Estimates, from a fitted model

Columns: ML-estimated modulus of compression [GPa]; ML-estimated enthalpy of formation [eV atom⁻¹]; ML-estimated total thermal conductivity [W/(m K)]
Fe(BrO3)3: 33.0 -0.25 2.47
PtPbO4: 185 -0.79 12.4
Sm3ZrP5: 95 -1.5 7.8
PrNiGe3: 97 -0.64 20.9
CrSeI: 20.2 -0.65 2.91
CuRh0.86Mn0.14O2: 173 -0.9 7.3
PbZrF6: 54 -3.4 1.14
RbGeBr5: 9.7 -1.1 0.441
Cr2SrS4: 75 -1.3 2.41
Zr5Al1.4Si1.6: 117 -0.73 11.2
RhBr3 (rhodium bromide): 23.5 -0.59 1.96
BaZn(CO3)2: 68 -2.1 1.95
Cs3Li9MnO7: 44.9 -1.8 1.60
GdI: 33.3 -1.3 1.43
Ni5Ir (F-43m): 219 -0.01 56
CuBiCrO: 82 -0.69 5.9
Au0.76Ni0.24S2: 51 -0.13 4.05
Rb1.5K0.5O: 27.7 -1.2 1.28
K2Ho2Er2SeO10: 114 -3.0 1.52
Cu(AgO)2 (P-3m1): 94 -0.41 2.21
Rb3Nd2B3O9: 63 -2.9 1.57
CrPb1.9Ba0.1O5: 41.6 -1.6 1.20
Cd0.99Co0.01O: 150 -1.3 6.9
Sr3MgSi3WF24: 45.5 -3.6 1.71